A fitted model's guesses for materials that may not exist (not calculations):

Formula  Space group  System  Functional  Remark  Result
(311)-oriented cubic Th₂As surface  Fm-3m  -  ML-r²SCAN  -  surface formation energy 1.2 J/m2
junction between β-Al₀.₇₅Ga₁.₂₅O₃ and β-Al₀.₂₅In₀.₂₅Ga₁.₅O₃, pseudomorphic on β-In₀.₂₅Ga₁.₇₅O₃(001)  -  -  an ML model of a dielectric-dependent hybrid + spin-orbit coupling  this method failed a lab check  Ec(second layer) - Ec(first layer) -0.6 eV
junction between In₀.₀₆₂₅Ga₀.₉₃₇₅As₀.₆₂₅Sb₀.₃₇₅ and In₀.₉₃₇₅Ga₀.₀₆₂₅P, pseudomorphic on InAs(110)  -  -  ML-HSE06 + spin-orbit coupling  this method failed a lab check  Ec(second layer) - Ec(first layer) 0.1 eV
orthorhombic NiTe₂O₅  Pbcn  Ru replacing Ni  ML-r2SCAN with HSE06 band edges  further charges may be stable  charge-state transition level (+/0) referenced to the VBM 1.8 eV